Formula, Space group, System, Functional, Remark, Result
ScNbO4, P2/c, -, ML-r2SCAN, -, CBM effective mass 2.3 m_e
"Fd-3m C(111) on I4/mmm BaO2(001), fit 2", -, -, ML-r²SCAN+rVV10 with HSE06 band edges, -, valence-band offset (C minus BaO2) -0.6 eV
"cobalt distannide/silicon(111) interface, with segregated Te", -, -, ML-r2SCAN, -, interfacial energy 0.6 J m-2
Sr4TeSeS2, P2/m, at 300 K, ML-r²SCAN+rVV10, -, isotopically pure lattice thermal conductivity 5 W/(m K)
Sm3RuNi, Pmm2, (132) slab, ML-r2SCAN, -, workfunction 3.0 eV
NH4BePO4 (ammonium beryllium phosphate), P2, -, ML-r2SCAN, -, incompressibility 55 GPa
scheelite-structured calcium tungstate (112) with a gold(001) overlayer, -, -, ML-r²SCAN+rVV10 with HSE06 band edges, -, electron injection barrier 2.0 eV
MgZnCd6S8, P2/m, -, ML-r2SCAN, -, estimated E_gap 1.7 eV
CuGe2Sb2, R-3m, -, ML-r²SCAN+rVV10, -, estimated E_gap 0.0 eV
ThH2-structured diplatinum silicide (100) with a rhodium(111) overlayer, -, -, ML-r²SCAN+rVV10, this method failed a lab check, ideal work of separation (W_sep) 3.9 J m-2
Ni3Ga2Si4, P-3m1, (10-12) slab, ML-RPBE, -, DFT (RPBE) adsorption energy for H* -0.1 eV
Cu2ZrTe3, C2/m, "neutral Te vacancy defect, Te-rich", ML-r2SCAN, -, formation energy 2.9 eV
Rb2TiSe2S, Pm, -, ML-DD-r²SCANH with spin-orbit coupling, -, estimated E_gap 2.9 eV
Hf3Zn3N, Fd-3m, "neutral Zn vacancy defect, Zn-rich", ML-r2SCAN, -, formation energy 2.1 eV
ordered ZnSe0.75S0.25, P-43m, substitutional N on the S site, ML-r²SCAN with HSE06 band edges, further charges may be stable, (-/0) charge transition level above the VBM 0.1 eV
"Hg0.375Zn0.625S0.625Se0.375/Hg0.125Zn0.875Se heterostructure, (110) orientation, at the in-plane lattice constant of In0.25Ga0.75As", -, -, ML-HSE06+SOC, this method failed a lab check, conduction-band offset (Hg0.125Zn0.875Se minus Hg0.375Zn0.625S0.625Se0.375) 0.5 eV